Estimates, from a fitted model

ML-estimated Young's modulus [GPa]
Fe2MnSi0.83Ga0.17: 300
Fe5Co4Pt: 200
Zn20Sb7: 67
Zn1.9Mg0.1V2O7: 80
Mg3Ni2: 90
FeTeP2Pb3O12: 77
Al5PtRh4: 240
ClCo: 38
Zr1.65Ti0.35O4: 230
Ti0.5W0.5C: 519
Cu0.9Fe0.1: 140
HfC0.8703Pd0.0967: 360
Ti2BS: 270
ScBiTeO: 65
C25H17Fe7O4: 33
MnAlPt2: 160
ScBi3: 38
As2Cd4CeK3Sb3: 43
Re0.4Ru1.6Ga: 270
Ge2Hg6Se7: 35
Mg(BrO3)2: 42
Dy1.5Tm0.5Ni0.93Si2.93: 170
BaGa1.5Al0.5Ge2: 76
Mg2SnC: 80
Er3.7Ca1.3Ge4: 120
NbTa4Ru5: 220
Al2Cr4B2HC4: 300
BiAl0.2B1.8O5H: 90
HfZrNbCuVC5: 340
C7H6CoO4: 23
Sc3NbC4: 320
Fe0.5Mn0.5Pt: 240